Ge₂In₃Nb₉O₄₁Ta₄ (#11) was studied in ML-r²SCAN+rVV10, where its electron density of states mass equals 1.7 m_e.
GeK₂S₃TeZn (#8) was studied in ML-r2SCAN meta-GGA, where its largest shear thickness coupling k2 equals 4 %.
CuO₇P₂Pd (#15) was studied in ML-r2SCAN meta-GGA, where its Poisson ratio equals 0.28.
Within ML-r2SCAN meta-GGA, MnNb₂Ta (#139) is found to have a resistivity times mean free path along best axis of 7 ×10⁻¹⁶ Ω m².
Within ML-r2SCAN meta-GGA, columbite-type zinc metavanadate is found to have an electron density of states mass of 7 m_e.
Within ML-r²SCAN+rVV10, NaIn7Te4Se16 (I-4) (at 300 K) is found to have a heat capacity weighted anharmonic linewidth percent of frequency of 2.9.
TiTe3O8 (Ia-3) was studied in ML-r2SCAN meta-GGA, where its distance to the next conduction band equals 0.0 eV.
the β-Ga₂O₃(100)/WN interface was studied in ML-r²SCAN with HSE06 band edges (remark: this method failed a lab check), where its hole barrier equals 3.8 eV.